ML estimates for possibly hypothetical materials (not calculations):

With ML-r2SCAN+U, we obtain for monoclinic Sn2HfMgO7 in C2 a shear modulus of 61 GPa.
Calculations on orthorhombic Co2Sc6Te in Immm with ML-r2SCAN yield a shear modulus of 36.0 GPa.